ML-RPBE predicts that Al<sub>3</sub>Li<sub>4</sub>Ge(112) (#139) has an OH adsorption energy (RPBE) of -1.5 eV. ML-r²SCAN+rVV10 with HSE06 band edges predicts that the SrTe(100) [Fm-3m]/RbYS<sub>2</sub>(10-14) [R-3m] heterojunction has a valence band offset of SrTe with respect to RbYS<sub>2</sub> of 1.1 eV. ML-r²SCAN with HSE06 band edges predicts that Se<sub>i</sub> in I-copper tungsten selenide (growth conditions giving the lowest defect formation energy) (remark: further charges may be stable) has a midgap formation energy of 1.7 eV. ML-r²SCAN, quasi-harmonic to first order predicts that Sr<sub>2</sub>Zn<sub>9</sub>Ni<sub>3</sub>Pt<sub>9</sub> (#4) has a direction-averaged linear expansion coefficient α<sub>L</sub>(300 K) computed with the r2SCAN functional of 12 10⁻⁶/K. ML-r²SCAN+rVV10 with HSE06 band edges gives P-4m2 InGaP2(100) [zincblende (110)] on F-43m DyNiSb(110) (remark: 4f levels left out) a valence band offset of InGaP<sub>2</sub> with respect to DyNiSb of -0.7 eV. ML-r²SCAN with HSE06 band edges gives RuO2 on Si(110), with segregated La (remark: this method failed a lab check) an E<sub>c</sub> − E<sub>F</sub> at the interface of 0.5 eV. ML-r²SCAN+rVV10 gives C<sub>10</sub>H<sub>8</sub>N<sub>8</sub>Pt (#5) an E<sub>f</sub> of 0.1 eV per atom. ML-HSE06 + SOC predicts that Al<sub>0.4375</sub>Ga<sub>0.5625</sub>As<sub>0.5625</sub>P<sub>0.4375</sub>/AlAs (substrate: GaAs(001)) (remark: this method failed a lab check) has a valence band offset of Al<sub>0.4375</sub>Ga<sub>0.5625</sub>As<sub>0.5625</sub>P<sub>0.4375</sub> with respect to AlAs of 0.2 eV. ML-r²SCAN+U predicts that Sr<sub>3</sub>MnFe<sub>2</sub>S<sub>6</sub>O<sub>24</sub> (#2) has a valence-band hole effective mass of 29 mₑ. ML-r2SCAN predicts that Ca<sub>2</sub>GaAsO<sub>6</sub> (#14) (300 K) has an isotopically pure κ<sub>ph</sub> of 7 W/m·K. ML-r2SCAN predicts that La<sub>3</sub>Ga<sub>2</sub>Ag<sub>4</sub>Rh<sub>3</sub> (#4) has a ħω_p of 2.6 eV. ML-r²SCAN+rVV10 predicts that the SrMg<sub>2</sub>N<sub>2</sub>(10-11) [P-3m1]/RuSi(100) [P2<sub>1</sub>3] interface (remark: this method failed a lab check) has a work of interfacial separation of 2.1 J/m². ML-r²SCAN with HSE06's shift gives Hf<sub>0.49</sub>Ti<sub>0.29</sub>Bi<sub>0.22</sub>O<sub>x</sub> glass (remark: a learned potential made the glass; this method failed a lab check) an estimated optical gap E<sub>opt</sub> from Tauc extrapolation of 4.0 eV. ML-r²SCAN, quasi-harmonic to first order gives Hf4ZrNb2Ga2Fe5 (Pmmm) a direction-averaged linear expansion coefficient α<sub>L</sub>(300 K) computed with the r2SCAN functional of 8 10⁻⁶/K. ML-r2SCAN gives KCr<sub>27</sub>S<sub>42</sub> (#147) a bulk modulus B<sub>0</sub> of 52 GPa. ML-r²SCAN+rVV10 predicts that NiAl(110) on top of Ta-ended CuAl2-structured Ta<sub>2</sub>B(001) (remark: this method failed a lab check) has a work of separation (WoS) of 4.2 J/m². ML-r²SCAN+rVV10 predicts that the (001) surface of Ag3InGeO5 (P4/nmm) has an ionization potential (IP) of 5.2 eV. ML-r2SCAN predicts that Y<sub>6</sub>Ge<sub>2</sub>SbS<sub>3</sub> (#12) has a bulk modulus B<sub>0</sub> of 77 GPa. ML-PBEsol gives HfMnCu<sub>6</sub> (#225) an electron-phonon resistivity at 300 K of 26 uOhm cm. ML-r2SCAN predicts that SrMg<sub>4</sub>P<sub>3</sub>PtRh<sub>3</sub> (#189) has a ħω_p of 4.1 eV. ML-r2SCAN predicts that CuAlGe<sub>2</sub>S<sub>6</sub> (#15) has an electronic dielectric constant of 6.2. ML-r²SCAN+U gives ordered Mg<sub>0.8</sub>Hg<sub>0.2</sub>O(111) (#12) (from the bulk band edges) an ionization potential (IP) of 4.9 eV. ML-r²SCAN+U gives TlCrBiO<sub>6</sub> (#4) (300 K) an isotopically pure κ<sub>ph</sub> of 1.1 W/m·K. ML-r²SCAN+rVV10 gives amorphous Zr46H42Si12 at 2.476 g/cm³ (remark: a learned potential made the glass) a Young's modulus of 137 GPa. an ML model of the study of adsorption in HSE06+D4 (starting from r²SCAN's structures) predicts that pentatantalum trisilicide(101) (#140) has an E<sub>ads</sub> of NH<sub>3</sub> (HSE06+D4) of -1.5 eV. ML-r²SCAN+rVV10 predicts that amorphous Mg36Al25La24Hf15 oxide (remark: a learned potential made the glass) has a Young's modulus of 113 GPa. ML-r²SCAN+rVV10 gives the BiVO<sub>4</sub>(010) [Pbcn]/BaCeO<sub>3</sub>(001) [Pnma] interface (remark: this method failed a lab check) a work of interfacial separation of 1.4 J/m². ML-r²SCAN+U gives Sc<sub>2</sub>Si<sub>2</sub>As<sub>4</sub>O<sub>13</sub> (#166) an electron effective mass of 3 mₑ. ML-r²SCAN+rVV10 with HSE06 band edges gives Au(001) on CaO(001) (rock salt structure) an E<sub>c</sub> − E<sub>F</sub> at the interface of 3.4 eV. ML-r2SCAN gives Y<sub>0.77</sub>Ti<sub>0.14</sub>La<sub>0.09</sub>O<sub>x</sub> glass (remark: a learned potential made the glass) a dielectric constant κ (static) of 20. ML-r2SCAN predicts that Fe<sub>0.7</sub>B<sub>0.12</sub>Nb<sub>0.1</sub>Co<sub>0.08</sub> glass (remark: a learned potential made the glass; the modulus is about 15% above a fully relaxed glass's) has a Young's modulus of 155 GPa. ML-r²SCAN+rVV10 with HSE06 band edges gives P6/mmm YCu5(10-10) on P63/mmc BaAgP(10-10) (remark: this method failed a lab check) an E<sub>c</sub> − E<sub>F</sub> at the interface of 0.6 eV.